Compound; Space group; Method; Specific surface energy [J/m2]
Ca2Cu2SbSe5(20-1) slab; No. 12; ML-DFT (r2SCAN); 0.29
BaAg3Ge2(011) slab; No. 63; ML-r²SCAN+rVV10; 0.85
Sr2CoAuN(112) slab; No. 123; ML-DFT (r2SCAN); 0.88
Pd9In(131) slab; No. 65; ML-DFT (r2SCAN); 1.48